All values below are estimates from a machine-learned model of what the named method would give, not calculations or measurements. Some random noise has been added.

Applied to a cluster of one Bi substituted next to a vacancy in α-germanium after capturing a single lithium interstitial (remark: all defects neutral), ML-HSE06 gives the interstitial-to-cluster binding energy as 1.44 eV.
Property: total association energy (energy released when the vacancy and all dopants come together, all species neutral); system: a vacancy with one As and three B on neighbouring lattice sites in diamond-cubic Ge (Fd-3m); ML-HSE06 value: about 1.87 eV.
Based on ML-HSE06, the pair binding energy (> 0 is attractive) for neutral defects for a pair made of germanium-site niobium and germanium-site phosphorus in zinc-blende Si0.5Ge0.5 (F-43m, No. 216, an ordered alloy) is estimated at 0.81 eV.
ML-HSE06 predicts the overall binding energy for a single SiS2V defect in α-Ge (remark: all defects neutral) to be 4.2 eV.
The entry for diamond cubic silicon (Fd-3m) containing the Fe_i defect attached to the Bi3V complex records the ML-HSE06 trap binding energy (last interstitial only, all species neutral, positive if trapped) as about 1.4 eV.
Entry for hafnium at an interstitial site bound to a monovacancy with four S substituted in its first shell in diamond-cubic Ge (Fd-3m): ML-HSE06 interstitial detachment energy (cost of moving the added interstitial far from the cluster, all species neutral) = 2.7 eV.
The binding energy for neutral pair from neutral constituents (> 0 is attractive) for interstitial Hf next to interstitial Ta in zinc-blende SiGe (F-43m, an ordered alloy), according to ML-HSE06, is about 1.6 eV.
The ML-HSE06 functional places the binding energy of the added interstitial for the complex formed when one zirconium atom in an interstitial position joins a cluster of four Ga substituted next to a vacancy in diamond-cubic Ge (Fd-3m, #227) (remark: all defects neutral) at about 1.71 eV.
Turning to the complex formed when a single lithium interstitial joins a vacancy decorated with four Bi on adjacent substitutional sites in diamond cubic Si (Fd-3m), the ML-HSE06 capture energy (drop in energy on adding one neutral interstitial to the neutral cluster) amounts to about 0.6 eV.
The ML-HSE06 prediction for the pairing energy (neutral defects, isolated defects minus complex) of Zr at an interstitial site adjacent to Nb at an interstitial site in germanium (Ge) is 1.59 eV.
According to ML-HSE06, the interstitial trapping energy for diamond cubic Si (Fd-3m) containing the gold interstitial attached to a complex of one vacancy and three P on adjoining lattice sites (remark: all defects neutral) equals 5.0 eV.
What does ML-HSE06 give for the binding energy (positive if they attract) (between neutral defects) of the (V_Ge–Re_Ge) defect complex in zinc-blende Si0.5Ge0.5 (F-43m, ordered alloy structure)? about 0.22 eV.
Based on ML-HSE06, the E_bind for neutral pair from neutral constituents (isolated defects minus complex) for an yttrium–zirconium defect pair (Y_Ge–Zrᵢ) in zincblende Si₀.₅Ge₀.₅ (alloy with ordered site occupancy) is estimated at 2.35 eV.
Within ML-HSE06, the pairing energy (neutral defects, > 0 is attractive) for a Mg_Ge-Nb_i pair in zinc-blende SiGe (an ordered alloy) comes to 2.2 eV.
In ML-HSE06, the binding energy (positive if they attract) (between neutral defects) associated with Mn on Si's site next to Sb on Si's site in zinc-blende SiGe (F-43m, an ordered alloy) is about 1.6 eV.
Modelling B on Ge's site next to vanadium on Ge's site in zinc-blende SiGe (F-43m, an ordered alloy) with ML-HSE06, one finds that the binding energy (positive if they attract) (between neutral defects) is 0.9 eV.
Method: ML-HSE06; property: pair binding energy for neutral defects (energy released on pairing); structure: C on Si's site next to P on Ge's site in zinc-blende SiGe (F-43m, an ordered alloy); value: about 0.2 eV.
